Estimated by a model fitted to DFT

## zinc blende GaAs, Ta dopant on a Ga site next to a C dopant on an As site
estimated HSE06 results
E_b ((C_As–Ta_Ga)^{+1} formed from C_As^{-1} + Ta_Ga^{+2}, energy cost of separating the pair): 0.65 eV

## monoclinic ZrO2 in P21/c, S on O's site next to interstitial Cu
ML-HSE06 results
E_b (neutral defects, energy cost of separating the pair): 0.66 eV